Machine-learning estimates, not calculations

Task: estimate the surrogate r2SCAN+rVV10 result for YScO3(001) with a Pt2Si(112) overlayer (remark: this method failed a lab check: work of separation).
Answer: work of separation per unit area 1.81 J/m2

Q: What does surrogate r2SCAN+rVV10 give for an Y(0001)/Pt-terminated delafossite-type PtCoO2(0001) stack (remark: this method has passed no lab check, and failed one on pairs that react)?
A: The interface separation energy is 5.92 J/m2.

Task: estimate the surrogate r2SCAN+rVV10 result for Hf5Ge3(10-10) with a TaN(10-11) [P-6m2] overlayer.
Answer: work of separation per unit area 3.73 J/m2

Q: What does surrogate r2SCAN+rVV10 give for P42/mnm TaO2(100) on Pm-3n V3Sb(110)?
A: The work of separation per unit area is 3.08 J/m2.

Task: estimate the surrogate r2SCAN+rVV10 result for Fe(100) with a ScNi2(111) overlayer.
Answer: work of separation per unit area 3.8 J/m2

Task: estimate the surrogate r2SCAN+rVV10 result for Bi(0001) with a ZrW2(111) overlayer.
Answer: work of separation per unit area 2.38 J/m2

Q: What does surrogate r2SCAN+rVV10 give for V(100) with a ZrAl3(001) overlayer?
A: The work of separation per unit area is 3.73 J/m2.

Task: estimate the surrogate r2SCAN+rVV10 result for Fm-3m ZrN(100) on I4/mcm V5Si3(100).
Answer: work of separation per unit area 4.85 J/m2

Q: What does surrogate r2SCAN+rVV10 give for SnS(100) with a TiRe(110) overlayer (remark: this method failed a lab check: work of separation)?
A: The work of separation per unit area is 2.87 J/m2.

Q: What does surrogate r2SCAN+rVV10 give for Li(110) with a TaS2(0001) overlayer?
A: The work of separation per unit area is 2.6 J/m2.

Task: estimate the surrogate r2SCAN+rVV10 result for BaBiO3(10-1) with an YGe(010) overlayer (remark: this method failed a lab check: work of separation).
Answer: work of separation per unit area 3.32 J/m2

Task: estimate the surrogate r2SCAN+rVV10 result for Ti3AlC(100) with a Cu(100) overlayer.
Answer: work of separation per unit area 3.03 J/m2

Q: What does surrogate r2SCAN+rVV10 give for V3Sb(100) with a Zr9S2(001) overlayer?
A: The work of separation per unit area is 3.77 J/m2.

Task: estimate the surrogate r2SCAN+rVV10 result for InGaSb2(100) [zincblende (110)] with a WB2(0001) overlayer (remark: this method failed a lab check: work of separation).
Answer: work of separation per unit area 2.57 J/m2

Task: estimate the surrogate r2SCAN+rVV10 result for BaF2(111) with a Ni3P(110) overlayer (remark: this method failed a lab check: work of separation).
Answer: work of separation per unit area 0.49 J/m2

Task: estimate the surrogate r2SCAN+rVV10 result for GaGeTe(0001) with a MgBe2N2(0001) overlayer.
Answer: work of separation per unit area 0.28 J/m2